A fitted model's guesses for possibly hypothetical materials:

With ML-r²SCAN, we obtain for Hf₄AuY [P4/mcc] a predicted band gap Eg of 0.0 eV.
Calculations on amorphous tin-indium-arsenic-tellurium (13 at.% Sn, 9 at.% In, 58 at.% As and 20 at.% Te) with ML-r²SCAN+rVV10 (remark: a learned potential made the glass) yield a density (d) of 5.6 g/cm3.